Estimates, from a fitted model

For each compound: ML-estimated direct energy gap [eV]; ML-estimated energy gap [electron volts]; ML-estimated formation enthalpy [eV/atom]; ML-estimated volume per atom [Å³/atom]
Ag3Bi4I9Te3: 1.25, 1.1, -0.37, 36.4
Ba2GeSe2S2: 2.83, 2.7, -1.66, 28.9
Cu0.192Ag0.128Bi2Se3 [R-3m]: 0.50, 0.64, -0.32, 27.9
FeSb2H15C5Cl4: 3.40, 2.9, -0.22, 13.16
ZrNF: 3.60, 3.1, -2.80, 12.38
CsAlTe2: 2.71, 2.8, -1.01, 40.1
Sc0.2Y0.8N: 1.44, 1.5, -1.99, 13.73
Ta2Rb4O11: 5.37, 4.5, -1.84, 17.16
Mn2.98Fe0.02O4: 1.89, 1.9, -2.04, 10.84
CuPO2: 3.22, 3.4, -1.47, 12.78
CsTlZrTe3: 0.80, 0.76, -0.97, 37.2
Ta0.06Nb0.94Cu3Se4: 2.45, 2.2, -0.58, 22.3
RbTeSbO6: 3.55, 2.9, -1.58, 15.03
RbGaTe2: 1.75, 1.7, -0.83, 35.5
GdInS3 [Pnma]: 2.25, 1.7, -1.52, 21.9
CsBa0.6Sr0.4AsS4: 3.10, 2.8, -1.23, 29.7
ZnAl0.44Ga1.56O4: 5.39, 4.9, -2.39, 10.20
NdSn3N5: 2.37, 1.5, -0.42, 13.30